Ga₄Fe₁₅Co₉Pd₈ (P6₃/mmc, hexagonal) by ML-r2SCAN → compression modulus 174 GPa
Li₄Sc₃Cr₂CoSe₉ (P1̄, triclinic) by ML-r2SCAN → compression modulus 58 GPa
Cu₂ThSe₂S (C2/m, monoclinic) by ML-r2SCAN → compression modulus 57 GPa
CaYRu₂Si₄ (Pm, monoclinic) by ML-r2SCAN → compression modulus 125 GPa